# Values estimated by a neural network for real and hypothetical materials (not first-principles results)

Calculations on diffusion of interstitial Au in Au-Zn compound AuZn (space group P63/mmc) (path: the easiest) with ML-r2SCAN on a learned potential's paths yield a migration barrier of 0.17 eV.
Calculations on CdTe/Mg0.6875Cd0.3125Te, strained to CdTe (110) with ML-HSE06 + spin-orbit coupling (remark: this method failed a lab check) yield an electron barrier from the first layer into the second of 0.58 eV.